K3P(0001) surface [P63/mmc, No. 194] by ML-r2SCAN => E_vac − E_VBM 1.95 eV
film of ScPd2Ga on AlGaAs2(110) by ML-r2SCAN => energy per unit interface area 0.55 J m⁻²
Ce(001)/N-terminated TaN(11−21) (ε-TaN structure) stack by ML-r2SCAN+rVV10 (remark: this method failed a lab check) => separation work 3.35 J m⁻²
InSe [P63/mmc, No. 194], In vacancy (V_In) diffusion, ion charge: 1, path: the easiest by ML-HSE06 on a learned potential's paths => activation barrier for hopping 0.96 eV
amorphous As32Sb4Se26S38 by ML-r2SCAN+D3 (remark: a learned potential made the glass) => predicted bandgap without tail states 1.82 eV
Ca2O8Si2Ti [P4bm, No. 100], (Si_Ti + Ti_Si) defect complex, charge: 0 by ML-r2SCAN => swap energy ΔE_swap for two nearby atoms 1.82 eV
Ag7Al8LiTe16 [I-4, No. 82] by ML-r2SCAN => predicted bandgap energy 1.85 eV
Ca3ScRh8 [R3m], (11-20) surface by ML-r2SCAN => E_surf 1.71 J m⁻²
O4TeZn [Cmcm, No. 63] by ML-r2SCAN => static dielectric constant κ 13.5
CaPt(PO4)2 [P-3] by ML-r2SCAN => predicted bandgap energy 2.77 eV
a-Zr0.78La0.22OxNy (N/(N+O) = 0.11) by ML-r2SCAN+rVV10 (remark: a learned potential made the glass) => Young's modulus of elasticity 122 GPa
MnPtSi [P63/mmc, No. 194] by ML-PBEsol => electron-phonon resistivity at 300 K 29.8 μΩ·cm